According to ML-r²SCAN, the (10-17) surface of BaPtZn2 (space group R-3m) has a workfunction of 2.87 eV. According to ML-r²SCAN+rVV10, a film of Co(0001) on molybdite-type MoO3(100) (remark: this method failed a lab check) has a work of interfacial separation per unit area of 1.13 J m⁻². According to ML-r²SCAN+rVV10 with HSE06 band edges, C2221 BaNb2O6(001) on I-42d CuInS2(101) has a ΔE_v (BaNb2O6 relative to CuInS2) of -2.84 eV. According to ML-r²SCAN, TiVInC (space group P-6m2) has a free-carrier plasma frequency of 2.51 eV. According to ML-r²SCAN, amorphous As46Zn35Sn19 oxide (remark: a learned potential made the glass) has a static dielectric constant ε_0 of 11.2. According to ML-r²SCAN+rVV10, monolayer ZrS2 on AuAl2(111) has an ideal work of separation (unrelaxed) of 1.03 J m⁻². At the ML model of a dielectric-dependent hybrid with spin–orbit coupling level, KTa0.5Sb0.5O3/SrZr0.75Sn0.25O3 on NdScO3(001) (remark: this method failed a lab check) shows a ΔE_v (KTa0.5Sb0.5O3 relative to SrZr0.75Sn0.25O3) of 0.06 eV. At the ML-r²SCAN+D4 level, dimolybdenum carbide (space group P-3m1, no. 164) shows a bulk modulus of 302 GPa. According to ML-r²SCAN, the a-ZrO2–crystalline Hf3PtN4 interface, with 4.5 O/nm² at the interface (remark: a learned potential made the glass) has a work of separation W_sep without relaxation of 5.28 J m⁻². According to ML-r²SCAN, As2Sc2O7 (space group Cm, no. 8) has a m_h* of 4.1 m_e. According to ML-r²SCAN, Sc5Rh4Pt (space group P4/mmm, no. 123) has a free-carrier plasma frequency of 4.45 eV. According to ML-r²SCAN+rVV10, non-crystalline yttrium tellurium barium silicon oxide (Y0.74Te0.1Ba0.08Si0.08O1.55) (remark: a learned potential made the glass) has a tensile modulus of 90 GPa.